Estimates from a network trained on simulations for possibly hypothetical materials (not first-principles results):

ML-r²SCAN+rVV10 run on glassy Si0.33C0.57N0.1 (ρ = 2.506 g/cm³) (remark: a learned potential made the glass) finished: Young's modulus = 212 GPa
ML-r2SCAN run on Ba3Zr2S7 (space group Cmmm), temperature: 300 finished: mean κ_lat at room temperature with no phonon–isotope scattering (r2SCAN phonon BTE) = 1.26 W m-1 K-1
ML-r²SCAN+rVV10 run on amorphous Si59La28Zr13 oxynitride with 48% N (remark: a learned potential made the glass) finished: energy of formation ΔEf = -2.35 eV per atom
ML-r2SCAN run on amorphous Si83Ta17 oxynitride with 61% N (remark: a learned potential made the glass) finished: zero-frequency dielectric constant = 9.0